Machine-learning estimates, not calculations

| crystal | functional | remark | interfacial work of separation [J m-2] |
|---|---|---|---|
| Pnma SrRuO3(100) on Pnma PrScO3(100) | surrogate r²SCAN+rVV10 | this method failed a lab check: work of separation | 3.26 |
| Pm-3n V3Sb(110) on P41212 SiO2(100) | surrogate r²SCAN+rVV10 | this method failed a lab check: work of separation | 3.56 |
| monoclinic HfO2(111) covered by ZrTe3(001) | surrogate r²SCAN+rVV10 | this method failed a lab check: work of separation | 0.44 |
| YH2(111) covered by Fe4N(111) | surrogate r²SCAN+rVV10 | - | 2.05 |
| LaN(100) covered by Ti5Al2C3(0001) | surrogate r²SCAN+rVV10 | this method failed a lab check: work of separation | 2.38 |
| PbZrO3(001) covered by Sr2Nb2O7(010) | surrogate r²SCAN+rVV10 | - | 1.12 |
| CoAl(110) on NaF(110) (rock salt structure) | surrogate r²SCAN+rVV10 | this method failed a lab check: a work of adhesion's change between two substrates | 0.6 |
| Na(110) on MoN(0001) (δ-MoN structure) | surrogate r²SCAN+rVV10 | this method has passed no lab check, and failed one on pairs that react | 1.86 |
| V3Sn(100) covered by Ta2Ni(101) | surrogate r²SCAN+rVV10 | - | 4.81 |
| Pm-3m TiRu(110) on P42/ncm AuBr(001) | surrogate r²SCAN+rVV10 | this method failed a lab check: work of separation | 1.68 |
| LaCuOSe(102) covered by Cu(100) | surrogate r²SCAN+rVV10 | this method failed a lab check: work of separation | 1.25 |
| BiOBr(001) covered by Ni(100) | surrogate r²SCAN+rVV10 | this method failed a lab check: work of separation | 0.8 |
| Im-3m Li(100) on P213 PdGa(100) | surrogate r²SCAN+rVV10 | - | 2.04 |
| Fd-3m LaRh2(111) on Fm-3m K2Se(111) | surrogate r²SCAN+rVV10 | this method failed a lab check: work of separation | 1.03 |
| PtGe(001) covered by ZrIr3(100) | surrogate r²SCAN+rVV10 | - | 4.07 |
| LaN(100) covered by cubic SrZrO3(100) | surrogate r²SCAN+rVV10 | - | 1.33 |
| HoRh(111) covered by ZrIr3(100) | surrogate r²SCAN+rVV10 | - | 4.43 |
| TaB2(10-11) covered by FePt(101) | surrogate r²SCAN+rVV10 | - | 3.36 |
| t-HfO2(101) covered by CsAgO(110) | surrogate r²SCAN+rVV10 | - | 0.51 |
| AgMg(110) on a rock salt-structured TaC(110) substrate | surrogate r²SCAN+rVV10 | this method has passed no lab check, and failed one on pairs that react | 2.82 |
| Fe(110) on SrHfO3(001) (orthorhombic perovskite structure) | surrogate r²SCAN+rVV10 | this method failed a lab check: a work of adhesion's change between two substrates | 1.7 |
| CdZnTe2(112) [zincblende (110)] covered by Sc2O2S(0001) | surrogate r²SCAN+rVV10 | - | 0.29 |
| cubic C(111) covered by Ti3O(0001) | surrogate r²SCAN+rVV10 | this method failed a lab check: work of separation | 6.89 |
| YCu5(10-10) covered by Y2C(0001) | surrogate r²SCAN+rVV10 | - | 2.72 |
| KMgH3(110) covered by Fe2B(101) | surrogate r²SCAN+rVV10 | this method failed a lab check: work of separation | 1.53 |
| Nb2O5(001) covered by WTe2(001) | surrogate r²SCAN+rVV10 | this method failed a lab check: work of separation | 0.26 |
| Im-3m Ir3Ge7(110) on R-3m RbYS2(10-14) | surrogate r²SCAN+rVV10 | this method failed a lab check: work of separation | 0.7 |
| Rb2PtCl6(110) covered by BaO(100) | surrogate r²SCAN+rVV10 | - | 0.27 |
| AlTaO4(010) covered by AlF3(10-14) | surrogate r²SCAN+rVV10 | - | 1.36 |
| orthorhombic perovskite BaTiO3(100) covered by CrB4(100) | surrogate r²SCAN+rVV10 | this method failed a lab check: work of separation | 3.06 |
| La(001) on a Ti-terminated 211 MAX-structured Ti2SnC(0001) substrate | surrogate r²SCAN+rVV10 | this method has passed no lab check, and failed one on pairs that react | 2.51 |
| FeAl3Si2(001) covered by Ni3P(100) | surrogate r²SCAN+rVV10 | - | 3.87 |